Compound & Symmetry & Case & Theory & Remark & Result \\
\hline
Tl$_2$CoSnO$_6$ & P2$_1$ & - & ML-r2SCAN+U+rVV10 & - & energy of the lowest non-ferromagnetic order relative to the ferromagnetic state -6 meV per magnetic atom \\
NbSeS & P$\bar{1}$ & - & ML-r2SCAN+rVV10 & - & Young's modulus of elasticity 66 GPa \\
TiTaN & P3m1 & neutral nitrogen monovacancy (V$_{\mathrm{N}}$) & ML-r2SCAN & - & net moment change per monovacancy (ΔM$_{vac}$) 0.000 Bohr magnetons \\
Cu2CdGeTe3S & Cm & Zn on Ge's site, in the growth that favours it most & ML-r2SCAN+rVV10 with HSE06 band edges & further charges may be stable & E$_{form}$ at the VBM (q = -1) 1.64 eV \\